Estimates for ideal, clean interfaces

formula & theory & remark & work of separation [J/m²] \\
\hline
hexagonal LaGa2(0001) on top of rhombohedral InGaZnO4(11-20) & estimated r2SCAN+rVV10 & this method failed a lab check: work of separation & 2.83 \\
tetragonal TaMoN(001) on top of cubic YSb(100) & estimated r2SCAN+rVV10 & - & 1.1 \\
cubic AlP(100) on top of orthorhombic Sb2S3(101) & estimated r2SCAN+rVV10 & - & 0.87 \\
cubic C(100) on top of tetragonal TlInTe2(110) & estimated r2SCAN+rVV10 & - & 1.71 \\
cubic TbZn(100) on top of cubic V3Sn(100) & estimated r2SCAN+rVV10 & - & 3.46 \\
tetragonal RuO2(110) on top of cubic CsHgF3(100) & estimated r2SCAN+rVV10 & this method failed a lab check: work of separation & 1.33 \\
hexagonal Mg(10-11) on top of tetragonal MoO2(100) & estimated r2SCAN+rVV10 & - & 2.16 \\
cubic NbIr3(100) on top of tetragonal RuO2(101) & estimated r2SCAN+rVV10 & - & 4.24 \\
cubic Ti3AlC(111) on top of tetragonal Hf3Si2(111) & estimated r2SCAN+rVV10 & - & 4.34 \\
cubic Cu(100) on top of rhombohedral ZnTiO3(10-14) & estimated r2SCAN+rVV10 & this method failed a lab check: work of separation & 1.18 \\
tetragonal NbTe4(110) on top of cubic Cu15Si4(110) & estimated r2SCAN+rVV10 & - & 1.36 \\
Ru(0001) on LaGaO3(100) (orthorhombic perovskite structure) & estimated r2SCAN+rVV10 & this method failed a lab check: a work of adhesion's change between two substrates & 1.7 \\